Approximate values from a learned model for known or invented materials:

With ML-r²SCAN+rVV10, we obtain for glassy 60In2O3·13.9Ga2O3·13.9CaO·12.2MgO (remark: a learned potential made the glass) a per-atom formation energy of -1.97 eV/atom.